Rough figures, taken from calculations and perturbed at random.

For the band offset VBM(Al0.0625Ga0.9375P) − VBM(AlAs0.0625P0.9375) of the junction between AlxGa1−xP (x = 0.0625) and AlAs1−xPx (x = 0.9375) on a (001) Al0.625Ga0.375P substrate, approximate HSE06+SOC yields 0.66 eV.
The approximate dielectric-dependent hybrid+SOC value of the band offset VBM(β-Al0.5Ga1.5O3) − VBM(β-AlGaO3) for the junction between β-(AlxGa1−x)2O3 (x = 0.25) and β-AlGaO3 on a (001) β-Ga2O3 substrate (remark: this method failed a lab check: barrier for holes) is about -0.01 eV.
Based on approximate HSE06+SOC, the band offset VBM(Si0.25Ge0.75) − VBM(Ge) for the junction between Si1−xGex (x = 0.75) and Ge on a (001) Si0.34375Ge0.65625 substrate is estimated at about -0.31 eV.
Within the approximate HSE06+SOC approximation, the band offset VBM(GaN) − VBM(In0.125Al0.375Ga0.5N) for the junction between GaN and In0.125Al0.375Ga0.5N on a (10−10) GaN substrate (remark: this method failed a lab check: barrier for holes) takes the value about 0.01 eV.
The approximate HSE06+SOC number for the band offset VBM(In0.1875Al0.625Ga0.1875As) − VBM(Al0.625Ga0.375As) of the junction between In0.1875Al0.625Ga0.1875As and AlxGa1−xAs (x = 0.625) on a (001) AlP0.625Sb0.375 substrate is 0.05 eV.
Turning to the junction between InAs and Hg0.4375Cd0.0625Mg0.5S0.4375Te0.5625 on a (110) InAs substrate, the approximate HSE06+SOC band offset VBM(InAs) − VBM(Hg0.4375Cd0.0625Mg0.5S0.4375Te0.5625) amounts to 0.5 eV.
The approximate HSE06+SOC value of the band offset VBM(In0.625Al0.375As0.625Sb0.375) − VBM(GaSb) for the junction between In0.625Al0.375As0.625Sb0.375 and GaSb on a (001) GaSb substrate is about -0.50 eV.
For the junction between GaN and AlxGa1−xN (x = 0.25) on a (0001) ZnO substrate (remark: this method failed a lab check: barrier for holes), approximate HSE06+SOC gives the band offset VBM(GaN) − VBM(Al0.25Ga0.75N) as 0.02 eV.
Our approximate HSE06+SOC estimate of the band offset VBM(ZnSe0.25Te0.75) − VBM(Zn0.125Mg0.875Se) for the junction between ZnSe1−xTex (x = 0.75) and ZnxMg1−xSe (x = 0.125) on a (001) InP substrate is about 1.6 eV.
The band offset VBM(InAs0.25Sb0.75) − VBM(In0.875Ga0.125Sb) for the junction between InAs1−xSbx (x = 0.75) and InxGa1−xSb (x = 0.875) on a (001) InAs0.25Sb0.75 substrate (remark: a layer has next to no gap), according to approximate HSE06+SOC, is 0.04 eV.
Entry for AlN/Al0.8125Ga0.1875N on Al0.1875Ga0.8125N(0001) (remark: this method failed a lab check: barrier for holes): approximate HSE06+SOC band offset VBM(AlN) − VBM(Al0.8125Ga0.1875N) = about 0.00 eV.
If approximate HSE06+SOC is used for the junction between InP1−xSbx (x = 0.5625) and GaSb on a (001) GaSb substrate, the resulting band offset VBM(InP0.4375Sb0.5625) − VBM(GaSb) is about -0.30 eV.
Turning to InAs/GaSb on AlSb(001), the approximate HSE06+SOC band offset VBM(InAs) − VBM(GaSb) amounts to about -0.56 eV.
